- CaSnO3–Ba0.5Pb0.5HfO3 heterointerface, coherently strained to (001)-oriented LaScO3: an ML model of a dielectric-dependent hybrid + SOC (remark: this method failed a lab check) band offset CBM(Ba0.5Pb0.5HfO3) − CBM(CaSnO3) 0.69 eV
- SrHfO3–Ca0.5Pb0.5SnO3 heterointerface, coherently strained to (001)-oriented BiScO3: an ML model of a dielectric-dependent hybrid + SOC (remark: this method failed a lab check) band offset CBM(Ca0.5Pb0.5SnO3) − CBM(SrHfO3) -1.90 eV
- β-Al0.75Ga1.25O3–β-In0.5Ga1.5O3 heterointerface, coherently strained to (001)-oriented β-Al0.25In0.5Ga1.25O3: an ML model of a dielectric-dependent hybrid + SOC (remark: this method failed a lab check) band offset CBM(β-In0.5Ga1.5O3) − CBM(β-Al0.75Ga1.25O3) -0.76 eV
- PbTiO3–Sr0.5Ca0.5Hf0.5Sn0.5O3 heterointerface, coherently strained to (001)-oriented Sr0.5Ca0.5SnO3: an ML model of a dielectric-dependent hybrid + SOC (remark: this method failed a lab check) band offset CBM(Sr0.5Ca0.5Hf0.5Sn0.5O3) − CBM(PbTiO3) 2.73 eV
- β-AlIn0.5Ga0.5O3/β-Al1.5In0.25Ga0.25O3 on β-Al0.25In0.25Ga1.5O3(010): an ML model of a dielectric-dependent hybrid + SOC (remark: this method failed a lab check) band offset CBM(β-Al1.5In0.25Ga0.25O3) − CBM(β-AlIn0.5Ga0.5O3) 0.90 eV
- β-Ga2S3/β-Al1.25In0.25Ga0.5O3 on β-Al1.25Ga0.75O3(001): an ML model of a dielectric-dependent hybrid + SOC (remark: this method failed a lab check) band offset CBM(β-Al1.25In0.25Ga0.5O3) − CBM(β-Ga2S3) 0.73 eV
- PbSnO3–PbZr0.25Sn0.75O3 heterointerface, coherently strained to (001)-oriented SrTiO3: an ML model of a dielectric-dependent hybrid + SOC (remark: this method failed a lab check) band offset CBM(PbZr0.25Sn0.75O3) − CBM(PbSnO3) 0.25 eV
- β-Al1.5In0.5O3–β-Al0.5In0.5GaO3 heterointerface, coherently strained to (001)-oriented β-Al0.5In0.5GaO3: an ML model of a dielectric-dependent hybrid + SOC (remark: this method failed a lab check) band offset CBM(β-Al0.5In0.5GaO3) − CBM(β-Al1.5In0.5O3) -0.76 eV